Values estimated by a neural network for materials that may not exist (not first-principles results)

Y5Ni2Se2 (yttrium nickel selenide) (Cmce) by ML-r2SCAN meta-GGA => predicted band gap 0.0 eV